# Neural-network predictions for possibly hypothetical materials

Crystal & Functional & Remark & Result \\
\hline
indium phosphide/aluminum arsenide on a (110) In$_{0.5}$Ga$_{0.5}$As substrate & ML-HSE06 + SOC & this method failed a lab check & valence band step from AlAs to InP 0.0 eV \\
Hg$_{0.25}$Zn$_{0.75}$S$_{0.5625}$Se$_{0.4375}$/Zn$_{0.3125}$Mg$_{0.6875}$S$_{0.875}$Te$_{0.125}$ on a (001) Zn$_{0.5}$Mg$_{0.5}$Se substrate & ML-HSE06 + SOC & this method failed a lab check & valence band step from Zn$_{0.3125}$Mg$_{0.6875}$S$_{0.875}$Te$_{0.125}$ to Hg$_{0.25}$Zn$_{0.75}$S$_{0.5625}$Se$_{0.4375}$ 0.4 eV \\